Estimated by a model fitted to DFT

## polar orthorhombic HfO2 (space group #29), interstitial tungsten (W_{i}) diffusion, neutral charge state
ML-estimated r2SCAN results
migration barrier: 2.16 eV

## 3C-SiC (space group #216), indium–vacancy pair moving on the silicon sublattice, neutral charge state
surrogate r2SCAN results
migration barrier: 5.71 eV

## wurtzite AlN (space group #186), pair made of an aluminum vacancy and a vanadium interstitial defect
ML-estimated HSE06 results
remark: shallow levels aren't counted
E(0/-) - E_VBM: 3.51 eV

## alpha-Al2O3 (space group R-3c), Zr on Al's site next to interstitial Na
ML-predicted HSE06 results
remark: shallow levels aren't counted
E(0/-) - E_VBM: 7.46 eV